Q: What does ML-DFT (r2SCAN) give for RbPtReO6 (rubidium platinum rhenium oxide) (P312)?
A: The theoretical density is 6.25 g/cm3.

Task: estimate the ML-DFT (r2SCAN) result for AsLa2Mg4Pd11Sr (P-4m2).
Answer: elastic constant C44 30.5 GPa

Task: estimate the ML-DFT (r2SCAN) result for the Zr-Sr-Mn compound ZrSrMn2 (Fm-3m).
Answer: degree of spin polarisation at the Fermi energy -27 %

Q: What does ML-DFT (r2SCAN) give for the Ni-Zr-In compound Ni3Zr2In (P4/mmm)?
A: The highest plasma frequency ω_p in any direction is 4.54 eV.

Task: estimate the ML-DFT (r2SCAN) result for BaCdSeF6 (P312).
Answer: slope of E_g versus pressure 22 meV/GPa

Task: estimate the ML-DFT (r2SCAN) result for GeMnO3 (I4/m).
Answer: cohesion energy 5.00 eV atom⁻¹

Q: What does ML-r²SCAN + spin-orbit coupling give for C16H15BrN2Se2 (Cm)?
A: The spin splitting ΔE_VB is 6.86 meV.

Q: What does ML-DFT (r2SCAN) give for YAlV2O8 (yttrium aluminum vanadium oxide) (I-4m2)?
A: The vibrational Helmholtz free energy at 100 K is 75.9 meV per atom.

Task: estimate the ML-DFT (r2SCAN) result for YPuO5 (yttrium plutonium oxide) (C2/c).
Answer: electron DOS effective mass 5.5 m₀

Task: estimate the ML-DFT (r2SCAN) result for the (100) face of Sr5W2N7 (strontium tungsten nitride) (P-1).
Answer: estimated surface gap 0.62 eV

Q: What does ML-r²SCAN+U give for Y2NiPtO6 (yttrium nickel platinum oxide) (R3)?
A: The vibrational Helmholtz free energy at 298 K is 35 meV per atom.

Q: What does ML-DFT (r2SCAN) give for CsNaSc2O(AsO4)2 (Pnma) (at 300 K)?
A: The phonon thermal conductivity is 1.21 W/m-K.

Task: estimate the ML-r²SCAN with HSE06's shift result for glassy Nb20.9Ti3.6Al3Si2.7O69.7 (remark: a learned potential made the glass; this method failed a lab check).
Answer: n at 633 nm 2.070

Task: estimate the ML-DFT (r2SCAN) result for Ir2TiSi (Fm-3m).
Answer: absorptive part of the interband relative permittivity at 3 eV 24.9

Q: What does ML-DFT (r2SCAN) give for the La-Au compound La5Au3 (P63/mcm)?
A: The reflectance at 550 nm is 67.1 %.

Task: estimate the ML-r²SCAN shifted to the HSE06 gap result for BaAgAlF6 (P312).
Answer: direct-transition absorption onset at α = 1 × 10⁴ cm⁻¹ 6.63 eV